Estimates, from a fitted model

Columns: ML-estimated volume per atom [Å³ per atom]; ML-estimated bulk modulus B [GPa]; ML-estimated rigidity modulus [GPa]
VSbIrO6: 10.8 222 97
EuGa9Co2 intermetallic: 17.2 84 48.2
BiMoNa2S8V: 23 26.0 12.7
Rb2Br3SbO8: 18.5 23.0 12.1
Sr3CdInO6 (strontium cadmium indium oxide): 15.0 107 49.1
KBe4N3O9: 12.1 35.8 19.5
HoOI: 23 41.4 25.3
La3BiI3 (lanthanum bismuth iodide): 38 30.3 14.6
Nb3Ti2H5Si5Cl2O12: 14.7 49.4 29.7
K2MgMnF7 (potassium magnesium manganese fluoride): 13.9 64 33.3
AgSe: 23 40.8 11.2
KRb2GdI6 (potassium rubidium gadolinium iodide): 47 12.0 5.6
YAs2ClS4: 24 26.6 16.0
TeH7SC2PO5: 11.5 17.3 8.2
Na3Ge20 (sodium germanide): 22 59 30.9
CsC5O4Br2H5: 14.4 10.6 5.6
PbSe1.99Te0.01: 27 54 19.6
CaZn3Os4O12 (calcium zinc osmium oxide): 10.8 208 73
MnInIr2 intermetallic: 15.3 210 75
Tl2V9S11 (thallium vanadium sulfide): 17.1 77 41.0
CsCrF5 (cesium chromium fluoride): 17.4 13.4 9.1
Ta0.824Zr0.206Se2 (tantalum zirconium selenide): 22 48.6 27.8
Rb2YInSi4O12: 14.8 74 41.2
Se4SiZn2: 23 48.6 25.2
Ba2CuTe0.91W0.09O6: 13.7 103 48.4
Eu3Al4Si6 (europium aluminum silicide): 21 63 41.5
FeSi2H2: 9.9 106 80
Al2H26PbC10I6: 14.7 9.8 5.2
CaGa4H20N2: 11.7 11.1 7.3
Na4Cs9O3 (sodium cesium oxide): 55 6.0 2.50
VSb2YCl14: 29 12.0 6.3
Na4NiSi2Se7: 24 29.8 12.5